Rough figures, taken from calculations and perturbed at random

| crystal | space group | system | theory | remark | result |
|---|---|---|---|---|---|
| theta-alumina | C2/m, No. 12 | complex formed by an oxygen vacancy defect and silicon incorporated on the aluminum sublattice | approximate HSE | Si_Al–v_O(-4) can rearrange into a lower defect; some electrons of Si_Al–v_O(-4) may be the host's own; Si_Al–v_O(-4) may not be converged | transition level above valence band (-1/-4) 6.38 eV |
| monoclinic hafnium oxide | P2₁/c, No. 14 | complex formed by an interstitial copper atom and tin incorporated on the hafnium sublattice | approximate HSE | - | binding energy (positive if they attract) (Sn_Hf(-2) + Cu_i(+1) → Sn_Hf–Cu_i(-1)) 0.63 eV |
| C | Fd-3m | N on C's site next to interstitial H | approximate HSE | - | binding energy (positive if they attract) (between neutral defects) 3.59 eV |
| m-zirconia | - | complex formed by an interstitial hydrogen atom and an oxygen vacancy defect | approximate HSE | - | binding energy (positive if they attract) (v_O(-1) + H_i(-1) → v_O–H_i(-2)) 0.84 eV |
| wurtzite aluminum nitride | P6₃mc, No. 186 | complex formed by yttrium incorporated on the aluminum sublattice and silicon incorporated on the aluminum sublattice | approximate HSE | - | transition level below conduction band (0/-1) 0.37 eV |
| sinoite (disilicon dinitride oxide) | - | complex formed by a nitrogen vacancy defect and an oxygen-on-nitrogen antisite defect | approximate HSE | - | transition level below conduction band (0/-1) 1.28 eV |
| 4H-silicon carbide | P6₃mc, No. 186 | complex formed by oxygen incorporated on the carbon sublattice and boron incorporated on the carbon sublattice | approximate HSE | - | transition level above valence band (+1/0) 2.22 eV |
| wurtzite GaN | P63mc | Fe on Ga's site next to interstitial Ga | approximate HSE | Fe_Ga–Ga_i(+1) has rearranged away from the named sites | binding energy (positive if they attract) (Fermi level at the conduction band's bottom) 3.39 eV |
| ordered Hf₀.₅Zr₀.₅O₂ | Pc, No. 7 | complex formed by tungsten incorporated on the hafnium sublattice and fluorine incorporated on the oxygen sublattice, compositionally ordered alloy | approximate HSE | some electrons of F_O–W_Hf(-2) may be the host's own; some electrons of W_Hf(-3) may be the host's own | binding energy (positive if they attract) (F_O(+1) + W_Hf(-3) → F_O–W_Hf(-2)) 1.03 eV |
| IGZO | P2/m, No. 10 | complex formed by an interstitial hydrogen atom and hafnium incorporated on the indium sublattice, compositionally ordered alloy | approximate HSE | - | binding energy (positive if they attract) (Hf_In(+1) + H_i(+1) → Hf_In–H_i(+2)) 0.43 eV |
| zinc-blende gallium arsenide | - | complex formed by a gallium vacancy defect and boron incorporated on the gallium sublattice | approximate HSE | B_Ga–v_Ga can rearrange into a lower defect; v_Ga can rearrange into a lower defect | binding energy (positive if they attract) (B_Ga(0) + v_Ga(0) → B_Ga–v_Ga(0)) 0.64 eV |
| bixbyite In2O3 | Ia-3 | C on O's site next to Mg on In's site | approximate HSE | C_O–Mg_In(+3) has rearranged away from the named sites; at or just beyond a band edge in HSE06 | transition level above valence band (+3/0) 3.13 eV |